Estimates for ideal, clean interfaces

{"formula": "body-centered tetragonal In(101) on hexagonal Mo2GaC(10-12)", "xc": "estimated r2SCAN+rVV10", "work of separation (WoS) [J/m^2]": 2.06}
{"formula": "Fm-3m Ir(111) on I4/mmm NbGa3(001)", "xc": "estimated r2SCAN+rVV10", "work of separation (WoS) [J/m^2]": 4.6}
{"formula": "orthorhombic FeAl3Si2(001) on tetragonal LaCuOSe(100)", "xc": "estimated r2SCAN+rVV10", "remark": "this method failed a lab check: work of separation", "work of separation (WoS) [J/m^2]": 1.79}
{"formula": "cubic Fe(100) on B2 TbMg(110)", "xc": "estimated r2SCAN+rVV10", "work of separation (WoS) [J/m^2]": 2.57}
{"formula": "rhombohedral CuInO2(01-12) on MoSi2-type OsAl2(001)", "xc": "estimated r2SCAN+rVV10", "work of separation (WoS) [J/m^2]": 2.41}
{"formula": "cubic NiMnSb(100) on B27-TiB(101)", "xc": "estimated r2SCAN+rVV10", "work of separation (WoS) [J/m^2]": 3.82}
{"formula": "P-3m1 Hf2N2S(0001) on R-3m B6As(0001)", "xc": "estimated r2SCAN+rVV10", "work of separation (WoS) [J/m^2]": 2.59}
{"formula": "Pm-3m PrB6(111) on Fm-3m Ag(100)", "xc": "estimated r2SCAN+rVV10", "work of separation (WoS) [J/m^2]": 1.51}
{"formula": "orthorhombic K2PtS2(011) on pyrite-type PtAs2(110)", "xc": "estimated r2SCAN+rVV10", "work of separation (WoS) [J/m^2]": 0.39}
{"formula": "cubic CaTe(100) on cubic CdSe(100)", "xc": "estimated r2SCAN+rVV10", "work of separation (WoS) [J/m^2]": 0.73}
{"formula": "CsCl-type SmRh(110) on tetragonal Ca4Sb2O(001)", "xc": "estimated r2SCAN+rVV10", "remark": "this method failed a lab check: work of separation", "work of separation (WoS) [J/m^2]": 1.07}
{"formula": "C40 TaGe2(10-10) on cubic SrF2(110)", "xc": "estimated r2SCAN+rVV10", "remark": "this method failed a lab check: work of separation", "work of separation (WoS) [J/m^2]": 0.95}
{"formula": "Fm-3m TbTe(100) on P-3m1 MgBe2N2(10-11)", "xc": "estimated r2SCAN+rVV10", "remark": "this method failed a lab check: work of separation", "work of separation (WoS) [J/m^2]": 0.44}
{"formula": "hexagonal TaB2(10-11) on tetragonal TaP(101)", "xc": "estimated r2SCAN+rVV10", "work of separation (WoS) [J/m^2]": 2.87}
{"formula": "orthorhombic Pd3Te2(010) on hexagonal NbSe2(0001)", "xc": "estimated r2SCAN+rVV10", "work of separation (WoS) [J/m^2]": 0.87}
{"formula": "cubic CdF2(110) on cubic MgS(100)", "xc": "estimated r2SCAN+rVV10", "work of separation (WoS) [J/m^2]": 1.31}
{"formula": "tetragonal YB4(001) on tetragonal ZrSiS(001)", "xc": "estimated r2SCAN+rVV10", "work of separation (WoS) [J/m^2]": 1.72}
{"formula": "hexagonal MgB2(10-10) on orthorhombic SrSi6N8(010)", "xc": "estimated r2SCAN+rVV10", "remark": "this method failed a lab check: work of separation", "work of separation (WoS) [J/m^2]": 2.71}
{"formula": "P-4m2 AlInAs2(100) [zincblende (110)] on Ima2 Sr2In2O5(100)", "xc": "estimated r2SCAN+rVV10", "work of separation (WoS) [J/m^2]": 2.65}
{"formula": "cubic SrMg(100) on tetragonal Mo5Si3(100)", "xc": "estimated r2SCAN+rVV10", "work of separation (WoS) [J/m^2]": 2.69}
{"formula": "Fd-3m SrPd2(111) on P-3m1 SrMg2Bi2(0001)", "xc": "estimated r2SCAN+rVV10", "remark": "this method failed a lab check: work of separation", "work of separation (WoS) [J/m^2]": 1.34}
{"formula": "C15 NdPt2(100) on fcc Pt(110)", "xc": "estimated r2SCAN+rVV10", "work of separation (WoS) [J/m^2]": 4.54}
{"formula": "hexagonal NiAs(10-10) on fcc Rh(110)", "xc": "estimated r2SCAN+rVV10", "work of separation (WoS) [J/m^2]": 3.52}
{"formula": "C15 NdPt2(100) on hexagonal Tm(10-10)", "xc": "estimated r2SCAN+rVV10", "work of separation (WoS) [J/m^2]": 3.76}
{"formula": "hexagonal Be(10-11) on cubic K2Pt(111)", "xc": "estimated r2SCAN+rVV10", "remark": "this method failed a lab check: work of separation", "work of separation (WoS) [J/m^2]": 0.62}
{"formula": "cubic AlAs(110) on cubic ZnGa2O4(110)", "xc": "estimated r2SCAN+rVV10", "work of separation (WoS) [J/m^2]": 1.76}
{"formula": "cubic C(100) on orthorhombic Sr3GeO(010)", "xc": "estimated r2SCAN+rVV10", "work of separation (WoS) [J/m^2]": 1.46}
{"formula": "B2 TiTc(111) on cubic Nb3Pt(100)", "xc": "estimated r2SCAN+rVV10", "work of separation (WoS) [J/m^2]": 5.22}
{"formula": "tetragonal NbP(101) on tetragonal CoPt(100)", "xc": "estimated r2SCAN+rVV10", "work of separation (WoS) [J/m^2]": 3.83}
{"formula": "I4/mmm NbPd3(112) on I41/amd Sn(100)", "xc": "estimated r2SCAN+rVV10", "work of separation (WoS) [J/m^2]": 2.62}
{"formula": "fcc Ni(100) on fcc Ac(111)", "xc": "estimated r2SCAN+rVV10", "work of separation (WoS) [J/m^2]": 3.31}
{"formula": "β-Ta2N(0001) on C15 YRh2(111)", "xc": "estimated r2SCAN+rVV10", "work of separation (WoS) [J/m^2]": 4.12}